Neural-network predictions for possibly hypothetical materials (not simulated directly).

Calculations on Be on Sr's site in Sr2BeP2 [Ibam] (in the growth that favours it most) with ML-r2SCAN+rVV10 with HSE06 band edges (remark: further charges may be stable) yield an energy of formation for net charge 0 with the electron chemical potential at the VBM of 1.81 eV.